Estimates for ideal, clean interfaces

## F-43m BeS(110) on R-3m B(11-20)
estimated r²SCAN+rVV10 results
work of separation: 1.57 J/m²

## I41/amd YSi2(001) on Im-3m W(110)
estimated r²SCAN+rVV10 results
work of separation: 4.01 J/m²

## P42/mnm CoGa3(001) on Pm-3m ScRh3(100)
estimated r²SCAN+rVV10 results
work of separation: 4.87 J/m²

## TiSi2(111) [Fddd] on NiAs-type RhTe(10-11)
estimated r²SCAN+rVV10 results
work of separation: 2.54 J/m²

## Ti(0001) bonded to TaN-terminated Ta2N(−12−11)
estimated r²SCAN+rVV10 results
remark: this method has passed no lab check, and failed one on pairs that react
work of separation: 4.46 J/m²

## tetragonal MoO2(001) on cubic PbS(100)
estimated r²SCAN+rVV10 results
remark: this method failed a lab check: work of separation
work of separation: 0.78 J/m²

## Sn(100) bonded to CaTiO3(100)
estimated r²SCAN+rVV10 results
remark: this method failed a lab check: a work of adhesion's change between two substrates
work of separation: 0.57 J/m²

## Cmcm Hf3AlN(021) on Pnma BaI2(001)
estimated r²SCAN+rVV10 results
remark: this method failed a lab check: work of separation
work of separation: 0.74 J/m²

## trigonal IrGe4(10-11) on marcasite-type CuSe2(101)
estimated r²SCAN+rVV10 results
work of separation: 0.96 J/m²

## Pnma FeB(110) on R-3m RbLaS2(10-14)
estimated r²SCAN+rVV10 results
remark: this method failed a lab check: work of separation
work of separation: 0.6 J/m²

## P21/c Ca3WO6(001) on I-42d CuGaSe2(110)
estimated r²SCAN+rVV10 results
work of separation: 0.96 J/m²

## Pm-3m MgPd(111) on Fm-3m K2PdCl6(111)
estimated r²SCAN+rVV10 results
remark: this method failed a lab check: work of separation
work of separation: 1.58 J/m²

## La(001) bonded to LaGaO3(100)
estimated r²SCAN+rVV10 results
remark: this method failed a lab check: a work of adhesion's change between two substrates
work of separation: 2.16 J/m²

## rhombohedral BaGeF6(10-10) on tetragonal Zr3GeO8(001)
estimated r²SCAN+rVV10 results
work of separation: 0.56 J/m²

## Im-3m Li(100) on Fm-3m KBr(100)
estimated r²SCAN+rVV10 results
remark: this method failed a lab check: work of separation
work of separation: 0.22 J/m²

## C15 MgCu2(111) on cubic NiMnSb(100)
estimated r²SCAN+rVV10 results
work of separation: 2.88 J/m²

## P6/mmm YSi2(10-10) on R-3m TlErS2(0001)
estimated r²SCAN+rVV10 results
remark: this method failed a lab check: work of separation
work of separation: 0.3 J/m²

## monoclinic LaNbO4(110) on orthorhombic AlGaN2(010) [wurtzite (10-10)]
estimated r²SCAN+rVV10 results
work of separation: 1.32 J/m²

## tetragonal TiAl3(112) on tetragonal Nb5Si3(101)
estimated r²SCAN+rVV10 results
work of separation: 3.53 J/m²

## rock-salt LiH(100) on orthorhombic Gd3GaO6(110)
estimated r²SCAN+rVV10 results
work of separation: 0.63 J/m²

## orthorhombic YCuS2(100) on enargite Cu3AsS4(110)
estimated r²SCAN+rVV10 results
work of separation: 0.37 J/m²

## Chevrel-phase Mo3Te4(01-12) on TiSi2(010) [Cmcm]
estimated r²SCAN+rVV10 results
work of separation: 1.28 J/m²

## orthorhombic Co2Si(001) on tetragonal Sr4P2O(001)
estimated r²SCAN+rVV10 results
remark: this method failed a lab check: work of separation
work of separation: 1.65 J/m²

## A15 Cr3Si(100) on cubic InP(110)
estimated r²SCAN+rVV10 results
remark: this method failed a lab check: work of separation
work of separation: 2.46 J/m²